Values estimated by a neural network for known or invented materials (not first-principles results)

Sc5Sb4S (Immm), (010) surface by ML-DFT-r2SCAN -> surface energy 0.52 J/m2
orthorhombic Ta12Al8B21N3 (Immm) by ML-DFT-r2SCAN -> bulk modulus 263 GPa
orthorhombic Sc6Ga2Ir (Immm) by ML-DFT-r2SCAN -> formation energy -0.61 eV/atom
cubic CdF2(111)/rhombohedral Ba3As2O8(0001) interface by ML-r²SCAN+rVV10 with HSE06 band edges -> valence offset (film less substrate) -3.48 eV
GaAs0.8125P0.1875/In0.5Al0.5As0.6875P0.3125 on GaP(001) by ML-HSE06+SOC (remark: this method failed a lab check) -> hole barrier from the first layer into the second 0.17 eV
Ba2CdSe3 (P-1), Se on Cd's site by ML-r²SCAN+rVV10 with HSE06 band edges (remark: further charges may be stable) -> transition level above valence band (+1/0) 0.67 eV
orthorhombic Sc6MgCo2 (Immm), (012) facet by ML-DFT-r2SCAN -> surface energy 1.32 J/m2
orthorhombic Co14NiPt (Amm2), Ni_Co–Co_Ni double antisite, charge: 0 by ML-DFT-r2SCAN -> energy to exchange two nearby atoms -0.16 eV
tetragonal LaFe2B2N (I4/mmm), neutral missing La atom, La-rich conditions by ML-DFT-r2SCAN -> formation energy 4.48 eV
a-GeSbSe (atomic ratio Ge:Sb:Se = 9:19:72) by an ML model of a learned potential -> density 4.68 g/cm³
tetragonal Nb2GaSb3 (P-4m2) by ML-DFT-r2SCAN -> bulk modulus 122 GPa
interface of Ca0.5Sr0.5HfO3 with PbSnO3, (001) orientation, at the in-plane lattice constant of KTaO3 by an ML model of a dielectric-dependent hybrid+SOC (remark: this method failed a lab check) -> hole barrier from the first layer into the second -0.92 eV